These calculated values have been blurred a little, so none is exact

{"formula": "rhombohedral LaAlO3", "case": "hafnium on the aluminum site next to a Mg_Al substitution", "xc": "approximate HSE06", "transition level below conduction band (+2/+1) [eV]": 4.9}
{"formula": "In0.5Ga0.5As, with In and Ga in alternate (001) planes (the real alloy is mostly random)", "case": "complex of substitutional Te on the As sublattice and a H_i interstitial", "xc": "approximate HSE06", "remark": "the host may rearrange around Te_As–H_i(0)", "depth of the +2/0 level below the CBM [eV]": 0.67}
{"formula": "wurtzite GaN", "sg": "P63mc", "case": "fluorine on the nitrogen site next to scandium in place of one gallium atom", "xc": "approximate HSE06", "E_C − ε(+2/0) [eV]": 1.03}
{"formula": "wurtzite AlN", "case": "Si-on-Al substitution paired with one S atom in place of a host N atom at nearest-neighbour distance", "xc": "approximate HSE06", "charge transition level (+2/+1) below the conduction band minimum [eV]": 2.21}
{"formula": "bulk 2H-WSe2", "case": "Re_W-H_i complex", "xc": "approximate HSE06", "+2/+1 transition level relative to the CBM (downward) [eV]": 1.18}
{"formula": "HfSiO4", "sg": "I41/amd", "case": "Si on the Hf site", "xc": "approximate HSE06", "distance of the -1/-2 level below the conduction band [eV]": 1.87}
{"formula": "cassiterite (SnO2)", "case": "vacancy of O next to a vacancy of Sn", "xc": "approximate HSE06", "remark": "v_O–v_Sn(+2) can rearrange into a lower defect; the host may rearrange around v_O–v_Sn(+2); a lower state of v_O–v_Sn(+2) may be missing; the host may rearrange around v_O–v_Sn(+1); v_O–v_Sn can rearrange into a lower defect", "+2/+1 level below the conduction band minimum [eV]": 1.29}